Estimates, from a fitted model

For each compound: ML-estimated volume per atom [Å³ per atom]; ML-estimated formation enthalpy [eV atom⁻¹]; ML-estimated polycrystalline bulk modulus [GPa]
TeH<sub>5</sub>C<sub>5</sub>I<sub>3</sub>, 19.2 0.10 10
CsHoO2, 18.4 -3.00 90
Fe<sub>2</sub>Ge<sub>2</sub>Ir [I4/mmm], 13.7 -0.18 170
Cs2IrO3 [C2/m], 21 -1.34 38
Y<sub>2</sub>Si(AsO<sub>4</sub>)<sub>2</sub>(As<sub>2</sub>O<sub>7</sub>), 13.3 -2.36 90
Mg<sub>3</sub>Sr<sub>5</sub>ZnC<sub>6</sub>O<sub>21</sub>, 11.9 -2.52 80
NaPrNbAgO<sub>5</sub>, 13.9 -2.57 100
TbZn<sub>2</sub>Ga, 18.8 -0.53 79
WPb5O8, 18.0 -1.49 36
H8SbC3O2, 10.6 -0.32 11
Cs<sub>2</sub>PdBr<sub>4</sub> [Pna2<sub>1</sub>], 42 -1.43 10
H<sub>9</sub>C<sub>4</sub>O, 8.4 -0.22 8
KCu2HgB2HO6, 12.8 -1.63 53
Er<sub>2</sub>Si, 24 -0.72 72
CsS6As, 28 -0.46 12
Cs<sub>2</sub>HfH<sub>6</sub>, 18.1 -0.42 19
Ru<sub>0.7</sub>Rh<sub>0.3</sub>, 13.6 0.01 290
K<sub>2</sub>V<sub>2</sub>H<sub>2</sub>O<sub>7</sub>, 13.9 -2.08 27
K<sub>2.9</sub>Li<sub>0.1</sub>VH<sub>2</sub>C<sub>2</sub>O<sub>10</sub>, 13.3 -1.85 25
Pr<sub>2</sub>Os<sub>3</sub>Si<sub>5</sub>, 17.0 -0.72 160
Ba5P5Bi17O43, 15.7 -1.97 62
LiLaTe<sub>2</sub>, 31 -1.54 34
MnScC5Br2O5, 19.3 -1.24 22
RbMgTlO3, 16.1 -1.73 67